Properties predicted by machine learning (not calculations)

When monoclinic CoSiTeO$_{6}$ (space group C2, monoclinic) (at 300 K) is calculated with ML-r2SCAN+U, the κ$_{lat}$ without phonon-isotope scattering is 11.2 W/m·K. We ran ML-HSE06 on a learned potential's paths on I migration by the vacancy mechanism in C15H11IO4 (space group P-1) (charge: 2, path: the easiest) and found that its diffusion barrier is 1.06 eV.